# Approximate values from a learned model (not calculations)

Q: What does ML-r2SCAN give for NbWCo2 in P21/m?
A: The largest spin moment within a sphere is 1.25 μB.

Q: What does ML-r2SCAN give for RuCoCu2 in Imm2, No. 44?
A: The largest spin moment within a sphere is 1.86 μB.

Task: estimate the ML-r2SCAN+rVV10 result for Tl2PbPuSe4 in P2/m.
Answer: largest spin moment within a sphere 4.36 μB

Task: estimate the ML-r2SCAN result for Cr9V6Al2 in C2/m, No. 12.
Answer: largest spin moment within a sphere 2.33 μB

Task: estimate the ML-r2SCAN result for Y21Fe8C12Si7 in Fm-3m.
Answer: largest spin moment within a sphere 1.76 μB

Q: What does ML-r2SCAN give for MgCaMn2N in P4/mmm, No. 123?
A: The largest spin moment within a sphere is 3.25 μB.

Q: What does ML-r2SCAN give for CuCo4Sc3 in C2/m, No. 12?
A: The largest spin moment within a sphere is 1.56 μB.

Task: estimate the ML-r2SCAN result for ZnMn2CoSc4 in R-3m, No. 166.
Answer: largest spin moment within a sphere 3.63 μB

Task: estimate the ML-r2SCAN result for Mn2PrSiC in Cmcm, No. 63 (remark: 4f moments left out).
Answer: largest spin moment within a sphere 2.50 μB

Q: What does ML-r2SCAN give for Rh13MnSi17P in Pm, No. 6?
A: The largest spin moment within a sphere is 3.12 μB.

Task: estimate the ML-r2SCAN+U result for NiGaSO4 in Imma.
Answer: largest spin moment within a sphere 1.72 μB

Task: estimate the ML-r2SCAN result for LaMn2GeC in Cmcm.
Answer: largest spin moment within a sphere 2.86 μB

Task: estimate the ML-r2SCAN result for Au18Zn7Mg24Gd2 in R-3, No. 148.
Answer: largest spin moment within a sphere 7.09 μB

Q: What does ML-r2SCAN+U give for Ni2CaK3F9 in P-3m1, No. 164?
A: The largest spin moment within a sphere is 1.73 μB.

Q: What does ML-r2SCAN give for CrSi3Pd36Se3 in P-31m?
A: The largest spin moment within a sphere is 3.20 μB.

Task: estimate the ML-r2SCAN result for Cu2Ca3Sc2 in C2/m, No. 12.
Answer: largest spin moment within a sphere 0.17 μB